The numbers that follow are not calculations or measurements: all are machine-learned estimates of what the specified method would give. Some random noise has been added.

The entry for Be on a host lattice site at an interface site in the Rh/Si(001) stack (remark: an idealized interface) records the surrogate r2SCAN best-site segregation energy (interface minus semiconductor interior) as -1.6 eV.
[surrogate r2SCAN] The segregation energy (best interface site versus semiconductor bulk, negative values favour pile-up) for Zn occupying one Si site placed at the Re-on-Si(110) interface (remark: an idealized interface) is -2.8 eV.
For the W_i defect at the interface that Si(001) forms with AuCu (relaxed from COD 9004223) (remark: an idealized interface), we find the surrogate r2SCAN best-site segregation energy (interface minus semiconductor interior) to be -1.5 eV.
Turning to Sn on the Si sublattice at the ErS (relaxed from COD 1527342)/Si(111) interface (remark: an idealized interface), the surrogate r2SCAN dopant segregation energy (best interface site relative to the semiconductor interior, negative if the interface is preferred) amounts to about -0.6 eV.
For the minimum segregation energy (interface minus semiconductor interior, at the most favourable site) of a substitutional P atom at the interface of Yb3Ge5 on Ge(111) (remark: an idealized interface), surrogate r2SCAN yields about -1.2 eV.
The surrogate r2SCAN data give the segregation energy (minimum dopant energy over interface sites minus its energy within the semiconductor) for the Mg_Si substitutional defect in the interfacial region of CrGe/Si(111) (remark: an idealized interface) as -2.96 eV.
The surrogate r2SCAN segregation energy (minimum dopant energy over interface sites minus its energy within the semiconductor) for the C-on-Si substitution at the Si(110) face beneath a layer of Nb3Ga2 (remark: an idealized interface) is about -1.2 eV.
Method: surrogate r2SCAN; property: interface segregation energy; structure: an interstitial Pd atom at an interface site in the BaGe/Si(111) stack (remark: an idealized interface); value: -1.7 eV.
Evaluating the interface segregation energy for the Nb interstitial at the junction of Hf and Si(110) (remark: an idealized interface) with surrogate r2SCAN gives about -2.6 eV.
Surrogate r2SCAN | the S_Si substitutional defect located at the Si(001)/V3Ge boundary (remark: an idealized interface) | interfacial segregation energy (energy at the preferred interface site, taking the semiconductor interior as zero) | -2.2 eV
